Approximate values: calculated results with some random noise added.

With approximate r²SCAN, the (+/0) level relative to the valence band maximum for the boron–fluorine complex (B_Ga–Fᵢ) in wurtzite GaN (remark: B_Ga–F_i(+1) can rearrange into a lower defect; B_Ga–F_i can rearrange into a lower defect; the host may rearrange around B_Ga–F_i(+1)) is 0.67 eV.
The approximate HSE value of the (2+/+) level relative to the valence band maximum for the tungsten–hydrogen complex (W_Hf–Hᵢ) in monoclinic ordered Hf₀.₅Zr₀.₅O₂ (Pc, #7, atomically ordered alloy) is about 3.32 eV.
For reference, the approximate PBE0 (4+/2+) level relative to the valence band maximum for the carbon–silicon complex (CO–SiHf) in orthorhombic HfO₂ (Pca2₁, #29) is about 3.3 eV.
The approximate HSE (-/3-) level relative to the valence band maximum for C on O's site next to La on Hf's site in HfZrO4 (Pc, an ordered alloy) is about 3.84 eV.
With the approximate HSE functional, the acceptor ionization energy (0/-) for Sc on Al's site next to interstitial N in wurtzite AlN (P63mc) works out to about 2.40 eV.
Turning to the chlorine–nitrogen complex (ClO–NO) in alpha-Al₂O₃ (remark: Cl_O–N_O(+4) may not be converged; the host may rearrange around Cl_O–N_O(+4)), the approximate HSE (4+/2+) level relative to the valence band maximum amounts to 0.82 eV.
What does approximate HSE give for the (2+/0) level relative to the valence band maximum of the silicon–hydrogen complex (Si_Al–Hᵢ) in α-Al₂O₃ (R-3c, #167)? 4.75 eV.
For the carbon–magnesium complex (CSi–MgSi) in quartz (O₂Si) (P3₂21, #154) (remark: C_Si–Mg_Si(+2) can rearrange into a lower defect; the host may rearrange around C_Si–Mg_Si(+2); the host may rearrange around C_Si–Mg_Si(+1); C_Si–Mg_Si can rearrange into a lower defect), the (2+/+) level relative to the valence band maximum expected from approximate PBE0 is about 0.85 eV.
In the approximate HSE description of the tin–tungsten complex (SnGa–WIn) in monoclinic GaInO₄Zn (P2/m, #10, atomically ordered alloy) (remark: Sn_Ga–W_In(+3) can rearrange into a lower defect; Sn_Ga–W_In(+2) can rearrange into a lower defect), the (3+/2+) level relative to the valence band maximum is about 2.64 eV.
Estimated (3+/+) level relative to the valence band maximum for C on O's site next to Zr on Hf's site in HfO2 (Pca21) (approximate HSE): 2.56 eV.
The short answer is that the approximate r²SCAN (0/2-) level relative to the valence band maximum for a tin dopant on a hafnium site (SnHf) in monoclinic HfO₂ is about 3.86 eV.
Our approximate PBE0 estimate of the (+/0) level relative to the valence band maximum for the magnesium–oxygen complex (Mg_Zn–Oᵢ) in monoclinic GaInO₄Zn (P2/m, #10, atomically ordered alloy) is 1.46 eV.
With the approximate HSE functional, the (3+/-) level relative to the valence band maximum for the lithium–nitrogen complex (LiZn–NO) in monoclinic GaInO₄Zn (P2/m, #10, atomically ordered alloy) works out to 1.02 eV.
The approximate HSE number for the (4+/3+) level relative to the valence band maximum of F on O's site next to W on In's site in InGaZnO4 (P2/m, an ordered alloy) (remark: F_O–W_In(+4) may not be converged) is 1.3 eV.
Q: What is the approximate HSE (3+/2+) level relative to the valence band maximum for As on Si's site next to a vacancy of C in 4H-SiC (P63mc)? A: about 0.78 eV.
In approximate PBE0, the (-/2-) level relative to the valence band maximum associated with the yttrium–fluorine complex (Y_Ca–Fᵢ) in fluorite CaF₂ (remark: the host may rearrange around Y_Ca–F_i(-1); the host may rearrange around Y_Ca–F_i(-2)) is about 9.8 eV.
The (-/2-) level relative to the valence band maximum for the carbon–carbon complex (CO–CO) in sapphire (Al₂O₃) (remark: a level of C_O–C_O may be missing), according to approximate PBE0, is about 5.53 eV.
In approximate r²SCAN, the (2+/+) level relative to the valence band maximum associated with the carbon–gallium complex (CO–GaZr) in monoclinic O₂Zr is 2.37 eV.
